SrSiN2 (space group I-42d), neutral N vacancy, N-rich | ML-r²SCAN | formation energy E_f: 4.98 eV
cesium scandium sulfide (CsSc4S8) (space group R-3m), neutral sulfur vacancy defect (Vac(S)), S-rich | ML-r2SCAN+rVV10 | formation energy E_f: -0.09 eV